Surrogate-model predictions

ZnO [P63mc], Pt migration by the interstitial mechanism, wurtzite, charge +2 by ML-estimated HSE → migration barrier 1.32 eV
TiSi2 [Fddd], Sn migration by the vacancy mechanism, C54, on Si's site, paired with a vacancy of Si by ML-predicted r²SCAN → migration barrier 1.16 eV
AlAs, diffusion of arsenic-site carbon via arsenic vacancies, charge state 0 by ML-r²SCAN → migration barrier 2.61 eV
SiC [P6<sub>3</sub>mc], Ru<sub>i</sub> migration, 4H, charge state +4 by ML-estimated r²SCAN → migration barrier 3.02 eV
ordered Hf<sub>0.5</sub>Zr<sub>0.5</sub>O<sub>2</sub> [Pc], N<sub>O</sub>–V<sub>Hf</sub> complex, alloy with ordered site occupancy by surrogate HSE → binding energy of the complex for neutral pair from neutral constituents (positive = bound) 4.79 eV
Ge, I<sub>Ge</sub>–H<sub>i</sub> complex by surrogate HSE → binding energy of the complex for Fermi level at the valence band maximum (positive = bound) 0.7 eV
m-HfO<sub>2</sub>, F<sub>O</sub>–Li<sub>i</sub> complex by surrogate HSE → binding energy of the complex for F<sub>O</sub>′ + Li<sub>i</sub>′ ⇌ (F<sub>O</sub>–Li<sub>i</sub>)′′ (positive = bound) 0.57 eV
MgO, Cr<sub>i</sub>–Ni<sub>i</sub> complex by ML-estimated HSE → binding energy of the complex for Cr<sub>i</sub><sup>×</sup> + Ni<sub>i</sub><sup>×</sup> ⇌ (Cr<sub>i</sub>–Ni<sub>i</sub>)<sup>×</sup> (positive = bound) 0.65 eV
monoclinic ZrO<sub>2</sub>, S<sub>O</sub>–Si<sub>Zr</sub> complex by ML-predicted HSE → binding energy of the complex for S<sub>O</sub><sup>×</sup> + Si<sub>Zr</sub><sup>×</sup> ⇌ (S<sub>O</sub>–Si<sub>Zr</sub>)<sup>×</sup> (positive = bound) 1.62 eV
beta-Ga2O3 [C2/m], Fe on Ga's site next to Hf on Ga's site by ML-estimated HSE (remark: shallow levels aren't counted) → E(+1/0) - E<sub>VBM</sub> 3.24 eV
CuAu-I ordered In<sub>0.5</sub>Ga<sub>0.5</sub>As, Ta<sub>Ga</sub>–Fe<sub>i</sub> complex, alloy with ordered site occupancy by ML-estimated HSE → binding energy of the complex for neutral pair from neutral constituents (positive = bound) 0.32 eV
La<sub>2</sub>O<sub>3</sub> [P-3m1], interstitial vanadium diffusion, hexagonal, charge state +3 by ML-estimated r²SCAN → migration barrier 1.63 eV
alpha-Al<sub>2</sub>O<sub>3</sub>, B<sub>Al</sub>–Be<sub>Al</sub> complex by surrogate HSE (remark: shallow levels aren't counted) → E(0/-1) - E<sub>VBM</sub> 1.71 eV
NiSi [Pnma], diffusion of nickel-site silver via nickel vacancies, orthorhombic by ML-estimated r²SCAN → migration barrier 2.48 eV
ZnSe [F-43m], La migration by the interstitial mechanism, zinc-blende, charge +3 by ML-estimated HSE → migration barrier 1.35 eV
AlN, As<sub>N</sub>–Ca<sub>Al</sub> complex by ML-estimated HSE → binding energy of the complex for neutral pair from neutral constituents (positive = bound) 1.04 eV
ZnS [F-43m], Zr<sub>i</sub> migration, zinc-blende, charge state +4 by surrogate r²SCAN → migration barrier 1.95 eV
ZrSiO<sub>4</sub> [I4<sub>1</sub>/amd], As<sub>i</sub> migration, zircon-type, charge state +1 by ML-HSE → migration barrier 0.51 eV
Si<sub>2</sub>N<sub>2</sub>O [Cmc2<sub>1</sub>], P<sub>i</sub> migration, orthorhombic, charge state +3 by estimated r²SCAN → migration barrier 1.31 eV
BAs [F-43m], diffusion of boron-site silver via boron vacancies, zinc-blende, charge state -1 by surrogate r²SCAN → migration barrier 3.68 eV
Si, diffusion of silicon-site magnesium via silicon vacancies, charge state -1 by ML-r²SCAN → migration barrier 1.9 eV
2H-MoS2 [P63/mmc], Re on Mo's site next to Re on Mo's site by ML-estimated HSE (remark: shallow levels aren't counted) → E<sub>CBM</sub> - E(+2/+1) 1.01 eV
zircon-type HfSiO<sub>4</sub>, Ga<sub>Hf</sub>–Zr<sub>Hf</sub> complex by surrogate HSE (remark: shallow levels aren't counted) → E(-3/-4) - E<sub>VBM</sub> 7.09 eV
2H-WSe<sub>2</sub>, Cu<sub>W</sub>–C<sub>i</sub> complex by ML-HSE (remark: shallow levels aren't counted) → E(0/-1) - E<sub>VBM</sub> 0.54 eV